Estimates, from a fitted model

# ML-estimated phonon thermal conductivity [W/(m K)]; ML-estimated thermal conductivity [W/(m K)]
SrCu2HgTe4: 0.61, 1.17
Nb0.792Na0.008CoSb (niobium sodium cobalt antimonide): 4.1, 6.3
Dy2SiTe5: 0.9, 0.85
TmPPb: 3.4, 11.2
Bi0.05Sn0.95Te (bismuth tin telluride): 2.2, 3.19
EuNi2Bi2: 2.1, 11.7
SnCoCl: 2.9, 2.44
Ba3InSb3 (space group P21/c): 0.71, 0.80
Nb0.85Ge0.05Co0.95Sb (space group F-43m): 3.9, 6.6
AlAg7Se2S3: 0.28, 0.264
SmSbS: 3.4, 11.9
TiTeS: 3.7, 4.23
InAs0.977Bi0.023: 12, 12.6
Nb3Te5As2: 5.7, 3.79
SrMg2As2: 5.8, 5.8
Na2CsCl4O2: 0.70, 0.66
Al0.1In0.9CuTe2: 3.8, 3.03
YBe13: 24, 59
As2FeZn2: 3.3, 2.99
CsTbSnS4 (cesium terbium tin sulfide): 1.2, 0.90
NbCoGe (niobium cobalt germanide): 14, 7.4
Cs4SrSn2.4Si0.6Se9 (space group R3, no. 146): 0.32, 0.340
Pr0.41Ce0.59Co2P2 (praseodymium cerium cobalt phosphide): 6.2, 4.71
Te7P4Pb: 0.71, 1.10